Estimates, from a fitted model

# ML-estimated band-gap energy [electronvolts]; ML-estimated melting temperature [kelvin]; ML-estimated average atomic volume [Å³/atom]
BaCr2O12Sn2Zn4: 2.48, 1900, 11.7
HoFe0.35Cr0.65O3: 2.03, 2200, 11.1
Co7As0.8P0.2O12: 1.46, 1500, 9.7
Cu2GeMgTe4: 0.98, 980, 28
Ga0.57Al0.43N (P63mc): 4.36, 2400, 11.0
KTaSi2O7 (P4bm): 5.32, 1700, 14.1
Cl4CsHg2K: 3.28, 590, 32
OSTi: 1.18, 1600, 14.9
Ga32Ir6S21 (P31m): 1.93, 1300, 18.7
Pb0.36Sn0.64Se: 0.20, 1100, 28
Zn0.1Cd0.9TiSe3 (P63/mmc): 0.60, 1200, 23
Ga2GeNa2Se6: 2.57, 890, 26
Ga2GeS6Si: 2.83, 1000, 22
As6GaSr3TaZn2: 0.84, 1500, 24
HgNaP (P63/mmc): 0.49, 850, 22
Lu0.9Pr0.1PO4: 8.42, 1900, 11.8
Bi0.95Na0.05FeS3: 0.60, 1100, 22
AlBa2LiO4: 5.62, 1900, 15.2
BCsH5K: 5.36, 770, 16.6
KLaSiS4: 3.86, 1400, 26
GaPSe3 (R-3): 2.14, 860, 24
Cd3Cs4F10: 6.43, 1100, 18.9
CsCuF3: 3.39, 960, 17.0
Al2MgTe4: 2.67, 1200, 31
FeNi2Se4Sn: 0.62, 1000, 19.1
SmN0.85O0.15: 1.39, 2500, 16.0
OSbYZn: 1.13, 1700, 19.5
TlO0.8N0.2: 1.70, 680, 20
CuIn0.77Ga0.23S2: 1.62, 1300, 21
LiCr(TeO4)2: 2.73, 1400, 11.1
HMnO4: 1.99, 420, 12.4
Te0.83Se0.17: 0.53, 670, 32